Crystal; Symmetry; Functional; Remark; Result
junction between In0.0625Al0.9375As0.5625P0.4375 and GaAs on GaAs(001); -; ML-HSE06 + spin-orbit coupling; this method failed a lab check; electron barrier from the first layer into the second 0.05 eV
SrGa4O7(110) (C2/c) grown on Al2O3(0001) (R-3c); -; ML-r²SCAN+rVV10 with HSE06 band edges; -; valence offset (film less substrate) 0.32 eV
SrCu2GeSe4; Ama2; ML-DFT-r2SCAN; -; mean electron effective mass 0.50 electron masses
Pb2ZrTiO6(110) (I4mm) [perovskite (100)] grown on BaHBr(001) (P4/nmm); -; ML-r²SCAN+rVV10 with HSE06 band edges; -; valence offset (film less substrate) 0.43 eV